Estimated by a model fitted to DFT

ML-estimated r2SCAN+rVV10 run on LaCuO2(11-20) covered by TaB(001) (remark: this method failed a lab check: work of separation) finished: work of separation = 2.06 J m-2
ML-estimated r2SCAN+rVV10 run on P-3m1 Ti2O(10-10) on R-3m Bi4Se3(0001) finished: work of separation = 3.07 J m-2
ML-estimated r2SCAN+rVV10 run on Cr5B3(001) covered by ScSe(100) finished: work of separation = 2.85 J m-2
ML-estimated r2SCAN+rVV10 run on CdCN2(11-20) covered by ε-GaSe(0001) finished: work of separation = 0.32 J m-2